Estimates for ideal, clean interfaces

{"formula": "Au(100) (Fm-3m) grown on PdCoO2(0001) (R-3m)", "xc": "surrogate r²SCAN+rVV10", "W_sep [J m⁻²]": 3.6}
{"formula": "MoP(0001) (P-6m2) grown on PtCoO2(0001) (R-3m)", "xc": "surrogate r²SCAN+rVV10", "W_sep [J m⁻²]": 6.6}
{"formula": "AgMg(110) on top of HfSi(111) (FeB type)", "xc": "surrogate r²SCAN+rVV10", "remark": "this method has passed no lab check, and failed one on pairs that react", "W_sep [J m⁻²]": 2.1}
{"formula": "Fm-3m Ag(111) on F-43m InAs(100)", "xc": "surrogate r²SCAN+rVV10", "remark": "this method failed a lab check: work of separation", "W_sep [J m⁻²]": 1.1}
{"formula": "P4/mbm Nb3B2(100) on Fm-3m DyH2(111)", "xc": "surrogate r²SCAN+rVV10", "W_sep [J m⁻²]": 2.5}
{"formula": "Pm-3m LuMg(100) on Fm-3m LaN(100)", "xc": "surrogate r²SCAN+rVV10", "remark": "this method failed a lab check: work of separation", "W_sep [J m⁻²]": 2.7}
{"formula": "Pm-3m TbHg(110) on F-43m ScPtSb(110)", "xc": "surrogate r²SCAN+rVV10", "remark": "this method failed a lab check: work of separation", "W_sep [J m⁻²]": 2.1}
{"formula": "I-42d CuPN2(100) on R-3m TlSbTe2(0001)", "xc": "surrogate r²SCAN+rVV10", "W_sep [J m⁻²]": 1}
{"formula": "Ce(001) on top of W-terminated W2B(001) (CuAl2 type)", "xc": "surrogate r²SCAN+rVV10", "remark": "this method has passed no lab check, and failed one on pairs that react", "W_sep [J m⁻²]": 3.9}
{"formula": "ScVO4(100) (I4_1/amd) grown on ZrSiO4(100) (I4_1/amd)", "xc": "surrogate r²SCAN+rVV10", "W_sep [J m⁻²]": 2}
{"formula": "GeF2(101) (P2_12_12_1) grown on MoSe2(0001) (P6_3/mmc)", "xc": "surrogate r²SCAN+rVV10", "W_sep [J m⁻²]": 0.2}
{"formula": "W5Si3(100) (I4/mcm) grown on Ta3Al2C(100) (P4_132)", "xc": "surrogate r²SCAN+rVV10", "W_sep [J m⁻²]": 3.6}